hexagonal Tb-Ga-Pr compound TbGaPr [P-6m2] was studied in ML-DFT-r2SCAN, where its plasma energy ħω_p (r2SCAN) equals 2.79 eV. Migration of the Sc vacancy in cubic Sc$_3$BiC (scandium bismuth carbide) [Pm-3m] (path: the easiest) was studied in ML-r2SCAN on a learned potential's paths, where its migration barrier E$_m$ equals 1.53 eV. A pair of N_Ca and Ca_N antisite defects in tetragonal CaLaON [P4/mmm] (charge: 0) was studied in ML-r2SCAN+U, where its close anti-site pair energy equals 6.65 eV. amorphous Ge33Te52As15 was studied in ML-r2SCAN+rVV10 (remark: a learned potential made the glass), where its E equals 23.9 GPa. Within ML-DFT-HSE06, trigonal TlMo$_3$AsS$_4$ [P-3m1] is found to have a predicted band gap E$_g$ of 0.84 eV. Within ML-DFT-r2SCAN, tetragonal Mn-Al-V-Cr compound Mn$_3$Al$_2$V$_5$Cr$_{10}$ [I4/mmm] is found to have a rigidity modulus of 80 GPa. Within ML-r2SCAN+rVV10 with HSE06 band edges, P42/mnm TaO2(110) on F-43m CdS(110) (remark: this method failed a lab check) is found to have an n-type SBH of -0.11 eV. Within ML-DFT-r2SCAN, cubic BaScO$_3$ (barium scandium oxide) [Pm-3m] is found to have a plasma energy ħω_p of 2.48 eV. Within ML-r2SCAN+rVV10, orthorhombic LiBaYTe$_3$ (lithium barium yttrium telluride) [Pmm2] is found to have a hole effective mass m$_p$* of 0.58 m_e. Within ML-DFT-r2SCAN, orthorhombic Ca$_9$Hf$_{14}$Cd$_7$CoO$_{46}$ [Pnma] is found to have a r2SCAN electronic dielectric constant of 4.56. tetragonal GeSi$_4$Se$_4$Te$_2$ [I-4m2] was studied in ML-TASK, where its predicted band gap E$_g$ equals 1.60 eV. MoSi2 on AlGaSb2(110) was studied in ML-DFT-r2SCAN, where its interfacial energy equals 1.75 J m⁻². an InAs$_{1-x}$P$_x$ (x = 0.9375)/In$_{0.25}$Ga$_{0.75}$As$_{0.4375}$Sb$_{0.5625}$ heterostructure grown on InP(110) was studied in ML-HSE06 with spin–orbit coupling (remark: this method failed a lab check), where its conduction band discontinuity ΔE$_c$ (positive if higher in In$_{0.25}$Ga$_{0.75}$As$_{0.4375}$Sb$_{0.5625}$) equals 0.15 eV. hexagonal EuSi$_2$Al$_9$ [P6/mmm] was studied in ML-DFT-r2SCAN, where its ΔE$_f$ equals -0.06 eV per atom. monoclinic Mo$_3$Cr$_2$MnB$_4$ (molybdenum chromium manganese boride) [Pm] was studied in ML-DFT-r2SCAN, where its bulk modulus equals 276 GPa. Within ML-r2SCAN+rVV10, triclinic C$_{14}$H$_{11}$FN$_2$OS [P-1] is found to have a predicted band gap E$_g$ of 2.80 eV.